Neural-network predictions for materials that may not exist (not first-principles results).

## ScZrS2 (R3m)
ML-DFT (r2SCAN) results
energy of the lowest plasmon mode: 18.8 eV

## Au3Rh5PtIr12Ba3 (P4mm)
ML-DFT (r2SCAN) results
energy of the lowest plasmon mode: 13.6 eV

## NiCo2FeAl14Zr (P4/mmm)
ML-DFT (r2SCAN) results
energy of the lowest plasmon mode: 17.3 eV

## NAl3 (Pm-3m)
ML-DFT (r2SCAN) results
energy of the lowest plasmon mode: 15.3 eV

## PtIrZr6 (I4/mmm)
ML-DFT (r2SCAN) results
energy of the lowest plasmon mode: 15.7 eV

## PtAl4 (Cm)
ML-DFT (r2SCAN) results
energy of the lowest plasmon mode: 17.8 eV

## CuCa2As2 (I4/mmm)
ML-DFT (r2SCAN) results
energy of the lowest plasmon mode: 10.1 eV

## AgAl4Y (F-43m)
ML-DFT (r2SCAN) results
energy of the lowest plasmon mode: 14.0 eV

## CuMg4Ga5 (P4/mmm)
ML-DFT (r2SCAN) results
energy of the lowest plasmon mode: 13.4 eV

## BaLaIn2As2Rh2 (Cmcm)
ML-DFT (r2SCAN) results
energy of the lowest plasmon mode: 12.3 eV

## Zr8C3N4 (C2/m)
ML-DFT (r2SCAN) results
energy of the lowest plasmon mode: 17.8 eV

## Ni4YAs2 (Pm)
ML-DFT (r2SCAN) results
energy of the lowest plasmon mode: 17.9 eV

## SnTi5 (P-62m)
ML-DFT (r2SCAN) results
energy of the lowest plasmon mode: 16.7 eV

## PdNiLaSbAs (P4/nmm)
ML-DFT (r2SCAN) results
energy of the lowest plasmon mode: 14.6 eV

## YRhRuMo (Pmmm)
ML-DFT (r2SCAN) results
energy of the lowest plasmon mode: 11.2 eV

## Ba3Cu9Au2 (Immm)
ML-DFT (r2SCAN) results
energy of the lowest plasmon mode: 8.7 eV

## AlCuNiTi (F-43m)
ML-DFT (r2SCAN) results
energy of the lowest plasmon mode: 15.7 eV

## Ca3Mg3Sc (P63/m)
ML-DFT (r2SCAN) results
energy of the lowest plasmon mode: 10.0 eV

## Ga4NiLa2Si3 (P-4m2)
ML-DFT (r2SCAN) results
energy of the lowest plasmon mode: 14.5 eV

## Ga2Pt2Zr (P4/nmm)
ML-DFT (r2SCAN) results
energy of the lowest plasmon mode: 15.6 eV

## Ga3PbRh2 (P-3m1)
ML-DFT (r2SCAN) results
energy of the lowest plasmon mode: 15.3 eV

## Ge3Te (Pmm2)
ML-r2SCAN+rVV10 results
energy of the lowest plasmon mode: 16.4 eV

## Sc5NiIn4 (P4/mmm)
ML-DFT (r2SCAN) results
energy of the lowest plasmon mode: 12.8 eV

## RhNiGe2 (R3m)
ML-DFT (r2SCAN) results
energy of the lowest plasmon mode: 18.8 eV

## GaPt2Ta2 (Immm)
ML-DFT (r2SCAN) results
energy of the lowest plasmon mode: 16.1 eV

## AlZnHf6 (P4/mmm)
ML-DFT (r2SCAN) results
energy of the lowest plasmon mode: 16.8 eV

## Ba7Cr8Ge3Mo2N3 (R3m)
ML-DFT (r2SCAN) results
energy of the lowest plasmon mode: 10.6 eV

## CrBiSe2 (P21/m)
ML-DFT (r2SCAN) results
energy of the lowest plasmon mode: 17.9 eV

## SnAl2SrSi (P3m1)
ML-DFT (r2SCAN) results
energy of the lowest plasmon mode: 13.1 eV

## Mn3Fe8Si4Pt (P4/nmm)
ML-DFT (r2SCAN) results
energy of the lowest plasmon mode: 20.0 eV

## Au20In5Sc10Y3Ca2 (I-4)
ML-DFT (r2SCAN) results
energy of the lowest plasmon mode: 11.7 eV

## PdIr2Se4 (Fd-3m)
ML-DFT (r2SCAN) results
energy of the lowest plasmon mode: 20.3 eV